Estimates from a network trained on simulations for known or invented materials:

[ML-r²SCAN, quasi-harmonic to first order] HgCd2Te3 [P6322]: r²SCAN orientation-averaged coefficient of linear thermal expansion at 300 K = 7.5 ×10⁻⁶ K⁻¹